We used a machine-learned model to estimate what the named method would give for every value below; these are not calculations or measurements. Some random noise has been added.

The surrogate r2SCAN interfacial segregation energy for the amorphous Al0.5Ca0.5O0.91N0.23/Si3Ge(001) heterointerface hosting a substitutional C atom (remark: an idealized interface; a learned potential made the glass) is -1.2 eV.
System: S occupying one O site immediately neighbouring a single B atom replacing Sn in SnO (P4/nmm) (remark: all defects neutral); functional: surrogate HSE06; defect-pair binding energy: 0.61 eV.
The surrogate HSE06 functional places the binding energy (cost of moving the two defects far apart, all species neutral) for substitutional Ta on the In site and a single N interstitial in adjacent positions in the bixbyite In2O3 lattice at about 2.24 eV.
For the Mo_i defect held at the NV complex in germanium, surrogate HSE06 gives the interstitial binding energy (relative to the existing neutral cluster and a distant neutral interstitial, positive if bound) as 4.6 eV.
For Ru substituting for W in the first coordination shell of a vacancy left by a missing S atom in monolayer WS2, the pair stabilization energy (energy saved by combining two neutral defects into a neutral complex) expected from surrogate HSE06 is about 1.2 eV.
The surrogate HSE06 data give the pair dissociation energy (energy needed to split the neutral pair into isolated neutral defects) for the 1NN complex of a substitutional Mo atom with the Se_Ge substitutional defect in Ge (Fd-3m) as 2.02 eV.
Estimated segregation energy (dopant energy at the best interface site minus that inside the semiconductor) for the NiGe/Ge(001) heterointerface hosting substitutional Se (remark: an idealized interface) (surrogate r2SCAN): -2.5 eV.
Checked the surrogate r2SCAN dopant segregation energy (positive if the dopant prefers the semiconductor interior to every interface site) for Ge substituting for Si at an interface site in the Au2Ga/Si(001) stack (remark: an idealized interface) and got about 0.2 eV.
Within the surrogate r2SCAN+rVV10 approximation, the interfacial work of separation (both surfaces relaxed, impurity retained by the one that binds it more strongly) for Pt3Sn(111) in contact with Y2Si2O7(110) (thortveitite structure) across an interface containing H at 7.6 atoms per nm² (remark: this method failed a lab check: a work of adhesion's change between two substrates) takes the value about 0.78 J/m2.
Note that the surrogate r2SCAN segregation energy (dopant energy at the best interface site minus that inside the semiconductor) for one Mo atom in an interstitial position where OsO2 meets SiGe(001) (remark: an idealized interface) is about -1.45 eV.
